ML-r2SCAN meta-GGA predicts that Sc6Ir5Zn (space group P1) has an ε2^inter(1.5 eV) of 28.4. ML-r2SCAN meta-GGA gives BiGaN₂O₂Pt (space group P3m1) a first-moment Debye temperature of 684 K. ML-r2SCAN meta-GGA predicts that B₄CaSc₃ (space group Pmmm) has a width of the hyperbolic frequency range of 0.000 eV. ML-r2SCAN meta-GGA gives HfN₆Ta₅ (space group C2/m) a minimum plasma energy ħω_p of 7.26 eV. ML-r2SCAN meta-GGA predicts that Ge₆MnRh₃ (space group Pcc2) has an energy change from FM to the most stable non-FM ordering of -24 meV per magnetic atom. ML-r2SCAN+rVV10 gives Sc3MgAlSe7 (space group P63) an electron eff. mass (ab plane) of 2.07 m₀. ML-r2SCAN meta-GGA gives NbGa5 (space group P4/mmm) a wavelength of the dip in R(λ) of 519 nm. ML-r2SCAN meta-GGA predicts that Ca₂CoOsSi₂ (space group P4̄m2) has a T_lum (film thickness 10 nm) of 37.8 %. ML-r2SCAN meta-GGA gives BaPd₆Rh (space group P4/mmm) an ε2^inter(5 eV) of 5.57. ML-r2SCAN shifted to the HSE06 gap gives AgP4N7 (space group Pmn21) a νd of 39.7. ML-r2SCAN meta-GGA gives InS₂Y₆ (space group P6̄2m) a mean imaginary dielectric constant ε₂ due to interband transitions at wavelengths of 800 to 2500 nm of 25.3. ML-r2SCAN+rVV10 predicts that Al₂InSb₃ (space group Cc) (300 K) has a lattice thermal conductivity of 16.0 W/mK. ML-r2SCAN+rVV10 shifted to the HSE06 gap gives S₄Te₄TiTl₈Zr (space group P2₁/c) an E_onset (direct absorption, α = 1/μm) of 1.40 eV. ML-r2SCAN meta-GGA predicts that GeLi₁₄Ra₇S₂Se₁₄ (space group P1) (300 K) has a cutoff frequency for 50% of the phonon heat transport of 25.2 cm⁻¹. ML-r2SCAN meta-GGA gives CaCdTe₂ (space group Pna2₁) an estimated band gap volume deformation potential of -1.71 eV. ML-r2SCAN+rVV10 predicts that Ca₂CeN₃SbSeZn (space group P3m1) has a D_calc of 5.39 g/cc. ML-r2SCAN meta-GGA predicts that Zr2Ag4Au3 (space group C2/m) has an abs. cross section per particle volume (small sphere in water, 700–1350 nm) of 5.19 μm²/μm³. ML-GW (G0W0@r2SCAN) gives K₂N₄O₁₂Pb (space group I4̄) an estimated band gap including spin-orbit coupling of 6.18 eV. ML-r2SCAN meta-GGA predicts that Al₃AuC₉Zr₉ (space group Fmmm) has a highest phonon frequency ω_max of 705 cm⁻¹. ML-r2SCAN+rVV10 shifted to the HSE06 gap predicts that BrF₅Rb₂Sn (space group I4mm) has an estimated absorption onset energy minus bandgap of 0.277 eV. ML-r2SCAN meta-GGA gives Na5Ho4Ge4O16F (space group I-4) (remark: 4f levels left out) an estimated band gap volume deformation potential of -5.51 eV. ML-r2SCAN+rVV10 gives Pt3Sn(111) on MoN(10−10) (δ-MoN structure) an equilibrium interfacial distance d0 of 1.92 Å. ML-r2SCAN meta-GGA gives Ge₄Ni₂Pt (space group R3̄m) an abs. cross section per particle volume (small sphere in water, 700–1350 nm) of 5.40 μm²/μm³. ML-r2SCAN+U+rVV10 predicts that Mg2NiTa3Cl (space group P4/nmm) has a Fermi-level spin polarization magnitude of 2.0 %.